Machine-learning estimates (not calculations):

Within ML-r2SCAN+rVV10, a film of TaSi2(10-10) (P6_422) on SnS(100) (Pnma) (remark: this method failed a lab check) is found to have an interface separation energy of 1.43 J/m2.
Within ML-r2SCAN+rVV10, a film of TbHg(110) (Pm-3m) on LaOBr(001) (P4/nmm) (remark: this method failed a lab check) is found to have an interface separation energy of 0.40 J/m2.
Within ML-r2SCAN+rVV10, a film of Au(110) (Fm-3m) on GaP(110) (F-43m) (remark: this method failed a lab check) is found to have an interface separation energy of 1.51 J/m2.
a film of W2C(010) (Pbcn) on CsAgO(110) (I4/m) was studied in ML-r2SCAN+rVV10 (remark: this method failed a lab check), where its interface separation energy equals 2.12 J/m2.
Within ML-r2SCAN+rVV10, P63/mmc Zn(0001) on Im-3m W(111) (remark: this method failed a lab check) is found to have an interface separation energy of 3.52 J/m2.
Within ML-r2SCAN+rVV10, a film of ZnGa2O4(100) (Fd-3m) on NaH(100) (Fm-3m) (remark: this method failed a lab check) is found to have an interface separation energy of 1.27 J/m2.
a film of BaSe3(100) (P-42_1m) on Ag2BaSnSe4(010) (I222) was studied in ML-r2SCAN+rVV10 (remark: this method failed a lab check), where its interface separation energy equals 0.59 J/m2.
Within ML-r2SCAN+rVV10, a film of BaTiO3(010) (Amm2) on BaZnO2(01-12) (P3_121) (remark: this method failed a lab check) is found to have an interface separation energy of 1.96 J/m2.
a film of ZrTe3(001) (P2_1/m) on AgCuS(010) (Cmcm) was studied in ML-r2SCAN+rVV10 (remark: this method failed a lab check), where its interface separation energy equals 0.33 J/m2.
Within ML-r2SCAN+rVV10, a film of MnF2(100) (P4_2/mnm) on KCl(100) (Fm-3m) (remark: this method failed a lab check) is found to have an interface separation energy of 0.35 J/m2.
Within ML-r2SCAN+rVV10, Imma MgB7(010) on P63/mmc WS2(0001) (remark: this method failed a lab check) is found to have an interface separation energy of 0.76 J/m2.
a film of BaSnO3(110) (Pm-3m) on Sr3SiO(010) (Pnma) was studied in ML-r2SCAN+rVV10 (remark: this method failed a lab check), where its interface separation energy equals 1.96 J/m2.
Within ML-r2SCAN+rVV10, a film of Nd(0001) (P6_3/mmc) on CaMg2As2(0001) (P-3m1), coincidence cell 2 (remark: this method failed a lab check) is found to have an interface separation energy of 1.30 J/m2.
Within ML-r2SCAN+rVV10, a film of Ti3InN(100) (Pm-3m) on Er2O2Se(01-11) (P-3m1) (remark: this method failed a lab check) is found to have an interface separation energy of 1.66 J/m2.
a film of HfZrO4(001) (P2_1) [ferroelectric hafnia (100)] on CuAlTe2(110) (I-42d) was studied in ML-r2SCAN+rVV10 (remark: this method failed a lab check), where its interface separation energy equals 0.87 J/m2.
Within ML-r2SCAN+rVV10, a film of Li(110) (Im-3m) on SrSn(010) (Cmcm) (remark: this method failed a lab check) is found to have an interface separation energy of 0.73 J/m2.
a film of TiN(100) (Fm-3m) on Ca2Sn(100) (Pnma) was studied in ML-r2SCAN+rVV10 (remark: this method failed a lab check), where its interface separation energy equals 0.82 J/m2.
a film of Nb3B2(100) (P4/mbm) on BaAu2P4(011) (Fddd) was studied in ML-r2SCAN+rVV10 (remark: this method failed a lab check), where its interface separation energy equals 3.34 J/m2.
Within ML-r2SCAN+rVV10, a film of CaF2(110) (Fm-3m) on NiSi2(110) (Fm-3m) (remark: this method failed a lab check) is found to have an interface separation energy of 0.64 J/m2.
Within ML-r2SCAN+rVV10, a film of CaSnO3(01-12) (R-3) on Cu(111) (Fm-3m), coincidence cell 4 (remark: this method failed a lab check) is found to have an interface separation energy of 1.52 J/m2.
I4/mcm W5Si3(101) on Fm-3m Au(110) was studied in ML-r2SCAN+rVV10 (remark: this method failed a lab check), where its interface separation energy equals 3.26 J/m2.
a film of Rh(110) (Fm-3m) on KErS2(10-14) (R-3m) was studied in ML-r2SCAN+rVV10 (remark: this method failed a lab check), where its interface separation energy equals 1.91 J/m2.
Within ML-r2SCAN+rVV10, a film of ScTaO4(010) (P2/c) on As2O5(100) (P2_12_12_1) (remark: this method failed a lab check) is found to have an interface separation energy of 1.09 J/m2.
Within ML-r2SCAN+rVV10, a film of NbC(100) (Fm-3m) on Pd3Sn(111) (Pm-3m), coincidence cell 2 (remark: this method failed a lab check) is found to have an interface separation energy of 2.18 J/m2.